According to an ML model of the study of a defect (r2SCAN, against HSE06's band edges, with one trapped carrier's self-interaction removed), the point defect Co_Mg in tetragonal MgZnTe2 (I-42d) (remark: further charges may be stable) has a mid-gap defect formation energy in the most favourable chemical-potential limit of 0.43 eV.
At the ML-HSE06 level, BaSrCaSeO6 (F-43m) shows an estimated bandgap energy of 4.46 eV.
At the ML-r2SCAN level, triclinic Na2BeSn11Te2S12 (P-1) shows an effective hole mass of 0.57 m_e.
According to ML-r2SCAN, the P–Te antisite pair in orthorhombic Al5P3Te3 (Pmm2) (charge: 0) has an energy required to interchange two atoms on nearby lattice sites of 0.81 eV.
According to ML-r2SCAN, a ZrGa2 contact on AlGaN2 (0001) has an interface energy of 1.19 J/m^2.
According to ML-r2SCAN+rVV10, the (1 0 0) surface plane of orthorhombic HfPd2Si2 (Pna2_1) has a surface energy of 2.02 J/m^2.
At the ML-r2SCAN level, orthorhombic Y2Bi2Ti3O12 (Fmm2) shows an electronic contribution to the dielectric constant of 5.58.
At the ML-r2SCAN level, a neutral S vacancy in Fe2Al2Te3S (C2) (S-rich) shows a formation enthalpy of 3.75 eV.
According to ML-r2SCAN+rVV10, a WSi2 (110) contact to monolayer ZrNCl has an unrelaxed W_sep of 0.38 J/m^2.
According to ML-r2SCAN+rVV10, monoclinic Cs2H12Cl6O6Sn (C2/c) has an effective hole mass of 13.2 m_e.
At the ML-r2SCAN+rVV10 with HSE06 band edges level, a Hf3Te2 (001) [I4/mmm] contact on MoSe2 (0001) [P6_3/mmc] (remark: this method failed a lab check) shows an n-SBH of 0.48 eV.
According to ML-r2SCAN with HSE06 band edges, a NbZn3 contact on c-BN (110) (remark: this method failed a lab check) has an n-SBH of 2.84 eV.
According to ML-HSE06, cubic Rb2KEuF6 (Fm-3m) has an estimated bandgap energy of 5.11 eV.
At the ML-r2SCAN with HSE06 band edges level, the point defect H_i in ilmenite-type calcium stannate (at the defect's most favorable μ limit) (remark: further charges may be stable) shows a formation energy with the Fermi level at midgap of 0.24 eV.
According to ML-r2SCAN+rVV10, an Au (111) contact to monolayer MoTe2 has an unrelaxed W_sep of 0.77 J/m^2.
According to ML-HSE06 + spin-orbit coupling, In0.4375Al0.5625As0.875Sb0.125/In0.5625Ga0.4375As on InP(001) (remark: this method failed a lab check) has a conduction band offset Ec(In0.5625Ga0.4375As) − Ec(In0.4375Al0.5625As0.875Sb0.125) of -0.60 eV.
At the ML-r2SCAN level, Si3Sn5P2Rh10 (Fm-3m) shows a plasma energy ħω_p of 3.09 eV.
According to ML-r2SCAN+rVV10, monoclinic Ti4Te5S (C2/m) has a shear modulus μ of 34.4 GPa.
According to ML-HSE06, monoclinic ZnSc4Se2Te (P2/m) has an estimated bandgap energy of 0.00 eV.
According to ML-r2SCAN+rVV10, triclinic C3H12N12O3 (P-1) has an average LTC at room temperature excluding isotope scattering, from r2SCAN Boltzmann transport calculations of 3.00 W/m-K.
According to ML-r2SCAN, a dilute Zn impurity in face-centered cubic gold has an impurity solution energy relative to its pure element of -0.53 eV.
According to an ML model of a learned potential, amorphous Sb77Y23 oxide has a density of 4.60 g/cc.
According to ML-r2SCAN, rhombohedral Ti4ScC4 (R-3m) has a bulk modulus B0 of 177 GPa.
At the ML-r2SCAN level, amorphous Cr oxynitride with 67% N (remark: a learned potential made the glass) shows an εs of 18.5.